# ML estimates

Ba3SrS4 (P4/mmm), (110) surface, from the bulk band edges | ML-HSE06 | ionization potential 5.00 eV
Ti2GaSb3Se9S (P-6m2, #187) | ML-GW (G0W0 from r2SCAN) | estimated band gap Eg 1.03 eV
CsBeAsO4 (Pna21) | ML-r2SCAN (remark: without LO-TO splitting) | highest phonon wavenumber at q = 0 (without LO–TO splitting) 1000 1/cm
Tl(0001)/monolayer InSe | ML-r2SCAN+rVV10 | unrelaxed W_sep 0.40 J/m²
BaHf/a-ZrO2 | ML-r2SCAN (remark: a learned potential made the glass) | rigid work of separation 2.84 J/m²
WPd6Ga (P4/mmm, #123) | ML-r2SCAN | estimated band gap Eg 0.00 eV
Nb(100)/monolayer MoSSe (Se side down) | ML-r2SCAN+rVV10 with HSE06 band edges (remark: this method failed a lab check) | Schottky barrier height for electrons 0.82 eV
Au3Fe/a-SiO2 | ML-r2SCAN (remark: a learned potential made the glass) | rigid work of separation 0.14 J/m²